Machine-learning estimates, not calculations

With ML-estimated HSE06, we obtain for the Ta_Al-Li_i complex in wurtzite AlN (remark: shallow levels aren't counted) a 0/-1 thermodynamic level (from VBM) of 4.79 eV.

Calculations on a N interstitial beside a Cr interstitial in β-Ga2O3 with ML-predicted HSE06 (remark: shallow levels aren't counted) yield an energy of the +1/0 transition above the valence band top of 3.34 eV.

With ML-predicted HSE06, we obtain for the first-neighbour pair formed by one Si atom in place of a host C atom and an empty C lattice site in 4H-SiC a fixed-charge binding energy for Si_C(0) + v_C(-1) → Si_C–v_C(-1) of 1.37 eV.

With ML-HSE06, we obtain for Pd on Si's site next to Zn on Si's site in diamond cubic Si [Fd-3m] a binding energy (positive if they attract) (Fermi level at the conduction band's bottom) of 0.55 eV.

Calculations on Zn on the Si sublattice and the Mg-on-Si substitution on neighbouring sites in α-quartz SiO2 [P3221] with ML-predicted HSE06 (remark: shallow levels aren't counted) yield a (-1/-2) level measured from the valence band maximum of 3.63 eV.

Calculations on P on Hf's site next to interstitial Ni in polar orthorhombic HfO2 with ML-estimated HSE06 (remark: shallow levels aren't counted) yield a ε(+3/+2) − E_V of 2.3 eV.